Estimated by a model fitted to DFT

P6/mmm NbB2(10-11) on P4/nmm CuMnAs(001) by ML-predicted r²SCAN+rVV10 -> separation work 3.06 J m⁻²
V(110)/wurtzite-structured GaN(10−10) interface by ML-predicted r²SCAN+rVV10 (remark: this method failed its lab check) -> ideal work of separation (W_sep) 3.35 J m⁻²
ZrS(001) (P4/nmm) grown on WN(10-10) (P-6m2) by ML-predicted r²SCAN+rVV10 -> separation work 1.68 J m⁻²
R-3m YOF(0001) on Pnnm RuSb2(010) by ML-predicted r²SCAN+rVV10 -> separation work 0.28 J m⁻²
BN(0001) (P6_3/mmc) grown on LaOF(001) (P4/nmm) by ML-predicted r²SCAN+rVV10 -> separation work 0.27 J m⁻²
Cu3Au(111)/CrB-structured TaB(111) interface by ML-predicted r²SCAN+rVV10 (remark: this method has passed no lab check, and failed one on pairs that react) -> ideal work of separation (W_sep) 3.42 J m⁻²
R-3m AgInO2(01-12) on P63/mmc InGaO3(10-12) by ML-predicted r²SCAN+rVV10 -> separation work 1.84 J m⁻²
ScB2(10-11) (P6/mmm) grown on TiSi2(021) (Cmcm) by ML-predicted r²SCAN+rVV10 -> separation work 2.8 J m⁻²
TiTe2(0001) (P-3m1) grown on HfSi(001) (Pnma) by ML-predicted r²SCAN+rVV10 -> separation work 1.23 J m⁻²
MgO(100) (Fm-3m) grown on SrZrO3(100) (Pm-3m) by ML-predicted r²SCAN+rVV10 -> separation work 1.94 J m⁻²
FePt(100) (P4/mmm) grown on K2S(110) (Fm-3m) by ML-predicted r²SCAN+rVV10 (remark: this method failed a lab check: work of separation) -> separation work 1.26 J m⁻²
W2C(010) (Pbcn) grown on PtSb(10-10) (P6_3/mmc) by ML-predicted r²SCAN+rVV10 -> separation work 2.55 J m⁻²